Estimates, from a fitted model

Table. ML-estimated band gap [eV].
RbGd2AsS7 is 2.49
NaNiPO4 is 4.58
NaH4SNO4 is 6.63
KFe2Se2.82S0.18 is 0.66
I4_1/amd Cd(AuS)2 is 2.03
LiCu2.41Ag0.59TiS4 is 2.08
SrCu2SnSe4 is 1.59
K2EuP1.4As0.6O6 is 2.70